| crystal | space group | functional | atomic volume [Å³ per atom] |
|---|---|---|---|
| orthorhombic ordered Mg14NiMo0.5W0.5O16 | Pmmm, no. 47 | ML-r2SCAN+U | 9.50 |